Estimated by a model fitted to DFT

{"formula": "bulk hexagonal BN", "case": "diffusing Ge interstitials in charge state +1", "xc": "estimated r2SCAN", "migration enthalpy [eV]": 0.26}
{"formula": "β-Si3N4", "case": "Sn on Si's site next to Ti on Si's site", "xc": "ML-estimated HSE06", "binding energy (positive if they attract) (Sn_Si(-2) + Ti_Si(0) → Sn_Si–Ti_Si(-2)) [eV]": 0.45}
{"formula": "Ga2O3", "sg": "C2/m", "case": "Ta_Ga with a neighbouring V_Ga in the -1 charge state, β-phase", "xc": "surrogate r2SCAN", "diffusion barrier [eV]": 2.7}
{"formula": "Rh", "sg": "Fm-3m", "case": "In substituting Rh and migrating via a Rh vacancy, fcc", "xc": "ML-estimated r2SCAN", "migration barrier [eV]": 2.05}
{"formula": "zinc-blende GaAs", "case": "Zn_Ga-F_i pair", "xc": "ML-HSE06", "binding energy for all-neutral constituents [eV]": 0.77}
{"formula": "MgO", "sg": "Fm-3m", "case": "Mn on the Mg sublattice in the first coordination shell of Li substituting for Mg", "xc": "ML-predicted HSE06", "fixed-charge binding energy (q = +2) [eV]": 1.12}
{"formula": "InGaZnO4", "sg": "P2/m", "case": "substitutional Zn on the Ga site adjacent to As occupying one Zn site, an ordered alloy", "xc": "ML-estimated HSE06", "remark": "shallow levels aren't counted", "thermodynamic charge transition level (+1/0) from the valence band [eV]": 2.11}
{"formula": "zinc-blende InP", "sg": "F-43m", "case": "Na on In's site next to P on In's site", "xc": "ML-HSE06", "binding energy (positive if they attract) (between neutral defects) [eV]": 2.95}
{"formula": "3C-SiC", "case": "first-neighbour pair formed by Te at a site normally held by Si and one Sb atom in place of a host Si atom", "xc": "surrogate HSE06", "remark": "shallow levels aren't counted", "ε(+3/+2) referenced to the valence band edge [eV]": 1.89}
{"formula": "HfSiO4", "sg": "I41/amd", "case": "Fe at a site normally held by Hf and a single Ag atom replacing Si on neighbouring sites", "xc": "surrogate HSE06", "defect-pair binding energy for Ag_Si(-2) + Fe_Hf(-1) → Ag_Si–Fe_Hf(-3) [eV]": 0.09}
{"formula": "α-quartz SiO2", "sg": "P3221", "case": "Mg atom occupying a Si site paired with a Cu_i interstitial", "xc": "ML-HSE06", "energy released by the reaction Mg_Si(-1) + Cu_i(+1) → Mg_Si–Cu_i(0) [eV]": 2.7}
{"formula": "quartz-type GeO2", "case": "Co(i) carrying total charge 0", "xc": "ML-estimated HSE06", "migration barrier [eV]": 0.33}
{"formula": "bixbyite In2O3", "case": "first-neighbour pair formed by an interstitial C atom and the S-on-O substitution", "xc": "ML-estimated HSE06", "remark": "shallow levels aren't counted", "transition level above valence band (+6/+4) [eV]": 0.5}
{"formula": "monoclinic ZrO2", "sg": "P21/c", "case": "Si occupying one Zr site paired with a single Si atom replacing O at nearest-neighbour distance", "xc": "estimated HSE06", "binding energy of the complex formed via Si_O(+6) + Si_Zr(0) → Si_O–Si_Zr(+6) [eV]": 2.29}
{"formula": "wurtzite ZnO", "sg": "P63mc", "case": "substitutional S on the O site adjacent to Se on the O sublattice", "xc": "surrogate HSE06", "remark": "shallow levels aren't counted", "ε(+1/0) referenced to the valence band edge [eV]": 0.59}
{"formula": "wurtzite GaN", "sg": "P63mc", "case": "interstitial Li beside an O atom occupying a N site", "xc": "ML-predicted HSE06", "binding energy (positive if they attract) (between neutral defects) [eV]": -0.33}
{"formula": "bulk 2H-MoS2", "case": "complex of boron at a molybdenum site and substitutional tantalum on the molybdenum sublattice", "xc": "ML-predicted HSE06", "remark": "shallow levels aren't counted", "location of ε(-1/-2) above the valence band edge [eV]": 0.68}
{"formula": "wurtzite AlN", "case": "Ga_N-Re_Al pair", "xc": "ML-HSE06", "association energy for Ga_N(+4) + Re_Al(+2) → Ga_N–Re_Al(+6) [eV]": -2}
{"formula": "ZnSe", "case": "Mo_Zn-V_Zn pair in charge state -2, zinc-blende", "xc": "ML-estimated r2SCAN", "migration barrier [eV]": 1.57}
{"formula": "silicon", "case": "N-on-Si substitution with an interstitial Si atom as its nearest neighbour", "xc": "ML-HSE06", "remark": "shallow levels aren't counted", "ε(+1/-1) above the valence band maximum [eV]": 0.66}
{"formula": "Y2O3", "sg": "Ia-3", "case": "interstitial S diffusion, bixbyite, charge +2", "xc": "ML-HSE06", "hopping barrier for long-range diffusion [eV]": 1.85}
{"formula": "monoclinic HfO2", "sg": "P21/c", "case": "interstitial Cu next to interstitial Li", "xc": "ML-predicted HSE06", "binding energy of the complex formed via Cu_i(+2) + Li_i(+1) → Cu_i–Li_i(+3) [eV]": -0.28}
{"formula": "C", "sg": "Fd-3m", "case": "Pt at a site normally held by C next to one In atom in place of a host C atom", "xc": "surrogate HSE06", "remark": "shallow levels aren't counted", "+1/0 level relative to the VBM [eV]": 1.84}
{"formula": "La2O3", "sg": "P-3m1", "case": "Br in interstitial configuration with charge +1, hexagonal", "xc": "ML-r2SCAN", "activation energy for migration [eV]": 1.01}